Crystal; Symmetry; Theory; Maximum local spin magnetic moment μ_spin within a sphere [Bohr magnetons]
Mg2Ga2CuAgCl12; No. 1; ML-r2SCAN+U; 0.88